Machine-learning estimates, not calculations

Compound  Theory  Interfacial work of separation [J/m²]
P6/mmm YSi2(11-20) on I4/mmm WSi2(110)  ML-estimated r2SCAN+rVV10  2.6
hexagonal PdTe(10-11) covered by tetragonal CuMnAs(100)  ML-estimated r2SCAN+rVV10  1.71